K3Nb2S11 [C2/c] was studied in ML-r2SCAN, where its optical dielectric constant calculated with r2SCAN equals 4.61.